Surrogate-model predictions

surrogate DFT-HSE06 predicts that a sodium–tungsten defect pair (Na_i–W_i) in 2H-tungsten disulfide [P63/mmc] (remark: shallow levels aren't counted) has a (+1/0) CTL below the CBM of 0.64 eV.

surrogate DFT-HSE06 gives a titanium–tungsten defect pair (Ti_In–W_In) in cubic indium(III) oxide (remark: shallow levels aren't counted) a (+4/+3) CTL below the CBM of 0.23 eV.

ML-DFT-HSE06 predicts that a phosphorus–iron defect pair (P_As–Fe_i) in cubic boron arsenide (remark: shallow levels aren't counted) has a (+1/0) CTL below the CBM of 0.87 eV.

ML-estimated DFT-HSE06 predicts that an arsenic–fluorine defect pair (As_O–F_i) in low quartz (silica) (remark: shallow levels aren't counted) has a (+4/+3) CTL below the CBM of 7.62 eV.